Cr in Im-3m, dilute Ag solute; ML-r2SCAN; solution energy relative to the elemental solute: 1.91 eV